Estimates for ideal, clean interfaces

With ML-predicted r²SCAN+rVV10, we obtain for monoclinic Pt5Se4(001) grown on cubic BeTe(110) (remark: this method failed a lab check: work of separation) a work of separation of 0.5 J m⁻².